crystal, space group, functional, elastic shear modulus [GPa]
monoclinic ordered Zn1.5Cd1.5Mn, "Cm, #8", ML-r2SCAN, 28.9
orthorhombic Hf2ZrIn3, "Cmmm, #65", ML-r2SCAN, 60
monoclinic C7H11Cl4N2Sb, "C2/c, #15", ML-r2SCAN+rVV10, 6.4
La4Ir2Ag, R-3m, ML-r2SCAN, 16.3
monoclinic Al5Zn2Si3Pd15, "Cm, #8", ML-r2SCAN+rVV10, 48.8
monoclinic K4BaF6, "P2, #3", ML-r2SCAN+rVV10, 13.9
tetragonal Pt2Bi3S, "P42/nbc, #133", ML-r2SCAN+rVV10, 19.1
La10Ge3Bi3, P-62m, ML-r2SCAN+rVV10, 29.0
Cu2FeKSe4, I-42m, ML-r2SCAN, 12.5
orthorhombic copper(I) arsenide, "Pmmn, #59", ML-r2SCAN, 29.9
trigonal BaRa2O3, "P-3m1, #164", ML-r2SCAN+rVV10, 34.8
rhombohedral Ba3La3Ti4NbO18, "R3m, #160", ML-r2SCAN, 75
orthorhombic Co2C7O7S2, "Pnma, #62", ML-r2SCAN+rVV10, 5.0
orthorhombic GaFe3CoSi10, "Pnma, #62", ML-r2SCAN, 115
orthorhombic Hf5Al9As7, "Amm2, #38", ML-r2SCAN, 62
orthorhombic La2YLiS5, "Pnma, #62", ML-r2SCAN, 36.9
NiPtGe2, Pmn21, ML-r2SCAN+rVV10, 69
hexagonal HfMnCSe, "P63mc, #186", ML-r2SCAN, 74
YZr3TiN5, I-4m2, ML-r2SCAN, 161
tetragonal LiZrSb, "P4/nmm, #129", ML-r2SCAN+D4, 37.3
orthorhombic Y5U5P2S8, "Pmma, #51", ML-r2SCAN, 50
V2BiPd7Pt2, P-6m2, ML-r2SCAN, 54
tetragonal In5Cu16Ni15S4, "I-4m2, #119", ML-r2SCAN, 50
rhombohedral Ti3WC4, "R-3m, #166", ML-r2SCAN, 220
orthorhombic BaAl2C2, "Pma2, #28", ML-r2SCAN, 64
Ca3Zn2Pd5F30, P4/mmm, ML-r2SCAN, 23.8
hexagonal Rb4Er(Cr3O9)2Br·3H2O, "P63/m, #176", ML-r2SCAN, 14.9
trigonal In9S10, "P-3m1, #164", ML-PBEsol, 14.1
monoclinic SnTeSe4, "C2/m, #12", ML-r2SCAN, 14.8
La4Y3Zn2Ga2Ru2, Pmmm, ML-r2SCAN, 26.6
cubic Tm3Cu3Sb4, "I-43d, #220", ML-r2SCAN, 56
monoclinic Ba2Ca3Pd2, "C2/m, #12", ML-r2SCAN, 10.9